Values estimated by a neural network for known or invented materials (not calculations).

We ran ML-HSE06 on Fe₂Rb₃Br₉ (P6₃/mmc) and found that its estimated energy gap is 2.4 eV.

We ran ML-RPBE on a Sc₂B₂S(0001) slab (R3̄m) and found that its E_ads(C) from RPBE is 2.4 eV.

When NaSbF₆ (R3̄) is calculated with ML-r2SCAN+rVV10, averaged at 300 K, the average effective mass of holes is 23 mₑ.

We ran ML-r2SCAN and HSE06 on Lu2Ni(SO4)2(TeO3)2 (P-1) and found that its clamped-ion dielectric permittivity ε(∞) is 3.2.

When Sr₂Y₂O₅ (C2/m) is calculated with ML-r²SCAN, the estimated energy gap is 4.1 eV.

We ran ML-r²SCAN on AgMg2Nb2O8 (P-1) and found that its bulk elastic modulus is 123 GPa.

When Tb₄N₂Te₃ (C2/m) is calculated with ML-r²SCAN, the effective mass of electrons is 0.8 mₑ.

When a Be₂AsBr(001) slab (Pmmn) is calculated with ML-r2SCAN+rVV10, the valence band maximum below the vacuum level is 5.4 eV.

We ran ML-r²SCAN on Be₄NbAs (F4̄3m) and found that its modulus of rigidity is 91 GPa.

We ran ML-r²SCAN on the largely disordered AgAl/ZrO₂ interface, with 2 interfacial O atoms per nm² (remark: a learned potential made the glass) and found that its W_sep (unrelaxed) is 3.1 J/m2.

When amorphous Zn₀.₇₃Si₀.₁₃In₀.₁₄O₁.₂ is calculated with ML-r2SCAN+rVV10 (remark: a learned potential made the glass), the energy of formation is -1.8 eV/atom.

We ran an ML model of a dielectric-dependent hybrid + spin-orbit coupling on PbTiO₃/LaAl₀.₅Sc₀.₅O₃, (001) orientation, at the in-plane lattice constant of AgNbO₃ (remark: this method failed a lab check) and found that its CBO (LaAl₀.₅Sc₀.₅O₃ − PbTiO₃) is 2.8 eV.